ML-r2SCAN+rVV10 predicts that monolayer MoSSe (S side down) on Nb(100) has an unrelaxed work of separation W_sep of 3.5 J/m^2.
ML-r2SCAN+rVV10 with HSE06 band edges predicts that a substitutional I impurity at the Te site in ordered MgTe₀.₇₅S₀.₂₅ in Pmn2₁ (remark: further charges may be stable) has a donor level (0/+) above E_v of 3.2 eV.
ML-r²SCAN predicts that Re in Cu at 500 K has a grain boundary segregation free energy of -0.3 eV.
ML-HSE06+SOC gives AlSb₀.₅As₀.₅/Cd₀.₆₈₇₅Mg₀.₃₁₂₅S₀.₆₂₅Se₀.₃₇₅ (substrate: In₀.₅Al₀.₅As₀.₆₂₅Sb₀.₃₇₅(001)) (remark: this method failed a lab check) a conduction band offset ΔE_c (positive if lower in AlAs₀.₅Sb₀.₅) of -0.7 eV.
ML-r2SCAN with HSE06 band edges predicts that a substitutional Sb impurity at the Sn site in Ag₂FeSnS₄ in I4̄ (remark: further charges may be stable) has an acceptor level (−/0) above E_v of 1.2 eV.
ML-r2SCAN+rVV10 predicts that a-Al₀.₈₉Si₀.₁₁O₁.₂₀₉N₀.₂₃ (remark: a learned potential made the glass) has a per-atom formation energy of -2.9 eV per atom.
ML-r²SCAN gives YbRhPb in P63/mmc a plasma frequency ω_p of 3.6 eV.
an ML model of the study of a defect (r2SCAN, against HSE06's band edges) gives a substitutional N impurity at the O site in BaSiO₃ in P6₃/mmc (remark: further charges may be stable) a defect formation energy for a midgap Fermi level, minimized over the allowed atomic chemical potentials of 1.4 eV.
ML-r²SCAN predicts that ZrMnCu₂Ag₁₀(101̄2) in P6₃/mcm has a CO adsorption energy (r2SCAN) of -1.4 eV.
ML-r²SCAN predicts that the neutral In vacancy in In₂O in P3̄m1 (In-rich) has a ΔE_f of 0.5 eV.
ML-r²SCAN gives the neutral Sb vacancy in Sb₃S₂ in Aem2 (Sb-rich) a ΔE_f of 0.2 eV.
ML-DD-RSH-CAM predicts that a substitutional I impurity at the O site in InNb₃O₉ in Cc (remark: further charges may be stable) has an acceptor level (−/0) above E_v of 4.6 eV.
ML-r²SCAN predicts that Sr in Ag at 600 K has a grain boundary segregation free energy of -0.9 eV.
ML-r²SCAN gives MgIn₂SiN₄(101) in P2/m an IP of 4.5 eV.
ML-HSE06 predicts that AgMgF4 in P21/c has a high-frequency dielectric constant of 2.5.
ML-r²SCAN gives the neutral O vacancy in CuNbO₃ in C2/m (O-rich) a ΔE_f of 4.6 eV.
ML-r²SCAN gives LiMnFeIrGa₂ in P4/mmm a predicted E_gap of 0.0 eV.
ML-HSE06 predicts that TlZn₂AgS₄ in I4/m has a predicted E_gap of 1.1 eV.
ML-r²SCAN gives amorphous Zr94Al6 oxynitride with 14% N (remark: a learned potential made the glass) a DC dielectric constant of 25.
ML-r²SCAN predicts that the (10-10) surface of Na3C7H2 in P321 has an E_ad of H using r²SCAN of -0.3 eV.
ML-HSE06+D3 predicts that ordered Mg₀.₂₅Hg₀.₇₅S in Pmn2₁ has a formation enthalpy of -0.6 eV per atom.
ML-r2SCAN+rVV10 predicts that AgMgBiSe₃ in Cm has an electron band mass of 0.3 m₀.
ML-DD-RSH-CAM predicts that Sn on Fe's site in FeSeS in P213 (remark: further charges may be stable) has an acceptor level (−/0) above E_v of 1.7 eV.
ML-HSE06 predicts that Ba₁₅NiHf₄Ti₁₂O₄₈ in Cm has a predicted E_gap of 3.5 eV.
ML-HSE06+SOC gives GaSb₀.₆₂₅As₀.₃₇₅/InP (substrate: In₀.₇₅Al₀.₂₅As(001)) (remark: this method failed a lab check) a valence band offset ΔE_v (positive if lower in InP) of 0.8 eV.
ML-DD-RSH-CAM predicts that the S vacancy in Zn₂MgSiTe₂S₂ in Fmm2 (remark: further charges may be stable) has an acceptor level (−/0) above E_v of 1.4 eV.
ML-r²SCAN gives Th₄Ge₃S in P2₁2₁2₁ a plasma frequency ω_p of 2.4 eV.
ML-r²SCAN predicts that Mn₂Fe₂NiIrCr₂ in P4̄m2 has a predicted E_gap of 0.0 eV.
ML-r2SCAN+rVV10 predicts that the (001) surface of MoY2 in Pmn21 has an E_surf of 1.2 J/m^2.
ML-HSE06+SOC predicts that ZnSe₀.₆₂₅S₀.₃₇₅/Sn₀.₀₃₁₂₅Ge₀.₉₆₈₇₅ (substrate: Si₀.₀₆₂₅Ge₀.₉₃₇₅(001)) (remark: this method failed a lab check) has a valence band offset ΔE_v (positive if lower in Ge₀.₉₆₈₇₅Sn₀.₀₃₁₂₅) of -1.7 eV.
ML-r2SCAN+rVV10 predicts that ordered Rb₀.₅Li₀.₅LaS₂ in Cmcm has an effective mass of holes of 2.2 m₀.
ML-r2SCAN with HSE06 band edges predicts that YIn3 on Si(110) (remark: this method failed a lab check) has an n-type Schottky barrier of 0.5 eV.